# ML estimates for materials that may not exist (not calculations)

A substitutional F impurity at the O site in Ca2Ti3O8 (C2/m) (under the most favorable growth conditions for the defect) was studied in ML-r²SCAN with HSE06 band edges (remark: further charges may be stable), where its formation energy with the Fermi level at midgap equals -1.32 eV.
Within an ML model of the study of a defect (r²SCAN, against HSE06's band edges), N on O's site in RbNaTeO3 (P-3m1) (remark: further charges may be stable) is found to have a defect formation energy for a midgap Fermi level, minimized over the allowed atomic chemical potentials of 3.72 eV.
H at an interstitial site in CaLaAl3O7 (P2_1) was studied in an ML model of the study of a defect (r²SCAN, against HSE06's band edges) (remark: further charges may be stable), where its defect formation energy for a midgap Fermi level, minimized over the allowed atomic chemical potentials equals 0.92 eV.
A substitutional O impurity at the S site in lithium orthothioborate (Li3BS3) (Pnma) (under the most favorable growth conditions for the defect) was studied in ML-r²SCAN with HSE06 band edges (remark: further charges may be stable), where its formation energy with the Fermi level at midgap equals 1.19 eV.
Within ML-r²SCAN with HSE06 band edges, a vacancy on the Ge sublattice in potassium orthogermanate (K4GeO4) (Cmcm) (under the most favorable growth conditions for the defect) (remark: further charges may be stable) is found to have a formation energy with the Fermi level at midgap of 2.72 eV.
A substitutional F impurity at the Se site in Mg3TeSe2 (Cc) (under the most favorable growth conditions for the defect) was studied in ML-r²SCAN+rVV10 with HSE06 band edges (remark: further charges may be stable), where its formation energy with the Fermi level at midgap equals 1.12 eV.
Within ML-r²SCAN with HSE06 band edges, a vacancy on the Tm sublattice in pyrochlore thulium titanate (under the most favorable growth conditions for the defect) (remark: further charges may be stable) is found to have a formation energy with the Fermi level at midgap of 1.09 eV.
A vacancy on the K sublattice in K2CrS3 (C2/c) (under the most favorable growth conditions for the defect) was studied in ML-r²SCAN with HSE06 band edges (remark: further charges may be stable), where its formation energy with the Fermi level at midgap equals 0.73 eV.
A substitutional Al impurity at the Ti site in Tb2Ti2O5S2 (I4/mmm) (under the most favorable growth conditions for the defect) was studied in ML-r²SCAN with HSE06 band edges (remark: further charges may be stable), where its formation energy with the Fermi level at midgap equals 0.37 eV.
Within an ML model of the study of a defect (r²SCAN, against HSE06's band edges), a substitutional P impurity at the Si site in silicon carbide (SiC) (P6_3mc) (remark: further charges may be stable) is found to have a defect formation energy for a midgap Fermi level, minimized over the allowed atomic chemical potentials of 0.05 eV.
Ac on Ba's site in BaTi2O5 (Pnma) (in the growth that favours it most) was studied in ML-r²SCAN with HSE06 band edges (remark: further charges may be stable), where its formation energy with the Fermi level at midgap equals -1.41 eV.
A substitutional Si impurity at the Ga site in BiGaTeO6 (P312) (under the most favorable growth conditions for the defect) was studied in ML-r²SCAN with HSE06 band edges (remark: further charges may be stable), where its formation energy with the Fermi level at midgap equals 0.96 eV.
Within ML-r²SCAN with HSE06 band edges, a substitutional Co impurity at the Ti site in Y2TiO5 (Pnma) (under the most favorable growth conditions for the defect) (remark: further charges may be stable) is found to have a formation energy with the Fermi level at midgap of 0.79 eV.
A substitutional F impurity at the O site in double perovskite Ca2ScSbO6 (under the most favorable growth conditions for the defect) was studied in ML-r²SCAN with HSE06 band edges (remark: further charges may be stable), where its formation energy with the Fermi level at midgap equals 0.62 eV.
Within ML-r²SCAN+rVV10 with HSE06 band edges, a substitutional S impurity at the P site in SrIn2P2 (P6_3/mmc) (under the most favorable growth conditions for the defect) (remark: further charges may be stable) is found to have a formation energy with the Fermi level at midgap of 1.44 eV.
Within ML-r²SCAN with HSE06 band edges, a substitutional F impurity at the S site in Ag2HgSiS4 (Pmn2_1) (under the most favorable growth conditions for the defect) (remark: further charges may be stable) is found to have a formation energy with the Fermi level at midgap of 0.68 eV.
Te on the Bi site in bismuth telluride (Bi2Te3) (C2/m) (under the most favorable growth conditions for the defect) was studied in ML-r²SCAN+rVV10 with HSE06 band edges (remark: further charges may be stable), where its formation energy with the Fermi level at midgap equals 0.40 eV.
N vacancy in AlBN2 (Cmc21) (in the growth that favours it most) was studied in ML-r²SCAN with HSE06 band edges (remark: further charges may be stable), where its formation energy with the Fermi level at midgap equals 2.05 eV.
Within ML-r²SCAN+rVV10 with HSE06 band edges, a substitutional Ge impurity at the Sb site in ordered Ga0.5Al0.5Sb (P-4m2) (under the most favorable growth conditions for the defect) (remark: further charges may be stable) is found to have a formation energy with the Fermi level at midgap of 0.19 eV.
Sb on Sn's site in Hf3SnO8 (P2) (in the growth that favours it most) was studied in ML-r²SCAN with HSE06 band edges (remark: further charges may be stable), where its formation energy with the Fermi level at midgap equals -0.60 eV.
Within an ML model of the study of a defect (r²SCAN, against HSE06's band edges, with one trapped carrier's self-interaction removed), a substitutional Sc impurity at the Zn site in zinc oxide (ZnO) (P6_3mc) (remark: further charges may be stable) is found to have a defect formation energy for a midgap Fermi level, minimized over the allowed atomic chemical potentials of -0.77 eV.
Within ML-r²SCAN+rVV10 with HSE06 band edges, Nb on Ag's site in Ag3NbTe2S2 (Cmm2) (in the growth that favours it most) (remark: further charges may be stable) is found to have a formation energy with the Fermi level at midgap of 2.74 eV.
Within ML-r²SCAN+rVV10 with HSE06 band edges, a substitutional Ga impurity at the Ge site in ordered GeSe0.5S0.5 (P2_1/m) (under the most favorable growth conditions for the defect) (remark: further charges may be stable) is found to have a formation energy with the Fermi level at midgap of 0.79 eV.
Within ML-r²SCAN+rVV10 with HSE06 band edges, a substitutional As impurity at the Se site in BiIn2Se4 (P4/nnc) (under the most favorable growth conditions for the defect) (remark: further charges may be stable) is found to have a formation energy with the Fermi level at midgap of 0.63 eV.
Sb on the In site in indium antimonide (InSb) (F-43m) (under the most favorable growth conditions for the defect) was studied in ML-r²SCAN+rVV10 with HSE06 band edges (remark: further charges may be stable), where its formation energy with the Fermi level at midgap equals 1.01 eV.
Within ML-r²SCAN with HSE06 band edges, a substitutional N impurity at the O site in BaSr2AlO4F (I4/mcm) (under the most favorable growth conditions for the defect) (remark: further charges may be stable) is found to have a formation energy with the Fermi level at midgap of 1.16 eV.
Within ML-r²SCAN with HSE06 band edges, interstitial O in BaY2O4 (Pnma) (in the growth that favours it most) (remark: further charges may be stable) is found to have a formation energy with the Fermi level at midgap of 1.52 eV.
Within ML-r²SCAN with HSE06 band edges, a substitutional Na impurity at the Cd site in copper cadmium germanium selenide (Cu2CdGeSe4) (I-42m) (under the most favorable growth conditions for the defect) (remark: further charges may be stable) is found to have a formation energy with the Fermi level at midgap of 0.51 eV.
Si on the N site in Si3O4N2H2 (I-42m) (under the most favorable growth conditions for the defect) was studied in ML-r²SCAN with HSE06 band edges (remark: further charges may be stable), where its formation energy with the Fermi level at midgap equals 6.61 eV.
Within ML-r²SCAN+rVV10 with HSE06 band edges, the In self-interstitial in InTeSe2 (P4_22_12) (under the most favorable growth conditions for the defect) (remark: further charges may be stable) is found to have a formation energy with the Fermi level at midgap of 1.17 eV.
Within ML-r²SCAN with HSE06 band edges, the Ga self-interstitial in NbGa7Sb8 (F-43m) (under the most favorable growth conditions for the defect) (remark: further charges may be stable) is found to have a formation energy with the Fermi level at midgap of 1.44 eV.
Interstitial H in BaAsSe3 (P21/c) (in the growth that favours it most) was studied in ML-r²SCAN+rVV10 with HSE06 band edges (remark: further charges may be stable), where its formation energy with the Fermi level at midgap equals 1.47 eV.